Predictions of a model fitted to DFT

We ran ML-r2SCAN meta-GGA on Ba3Mg6Ti2InN3 (Pm-3m) and found that its unscreened Drude ħω_p is 2.1 eV.
When the calcium palladium gallium germanide CaPdGaGe2 (I4/mmm) is calculated with ML-r2SCAN meta-GGA, the unscreened Drude ħω_p is 4.6 eV.
We ran ML-r2SCAN meta-GGA on the iridium gallium silicide Ir2GaSi2 (C2/m) and found that its unscreened Drude ħω_p is 4.2 eV.
We ran ML-r2SCAN meta-GGA on the La-Y-Pt-Zr compound LaYPt2Zr4 (Immm) and found that its unscreened Drude ħω_p is 3.1 eV.
We ran ML-r2SCAN meta-GGA on CuSb2 (Pa-3) and found that its unscreened Drude ħω_p is 5.2 eV.
When the gold vanadium sulfide AuVS2 (R-3m) is calculated with ML-r2SCAN meta-GGA, the unscreened Drude ħω_p is 1.2 eV.
We ran ML-r2SCAN meta-GGA on TiNb5Mn6 (Immm) and found that its unscreened Drude ħω_p is 5.0 eV.
When the Ho-Pt-Sn compound HoPt3Sn (C2/c) is calculated with ML-r2SCAN meta-GGA, the unscreened Drude ħω_p is 3.6 eV.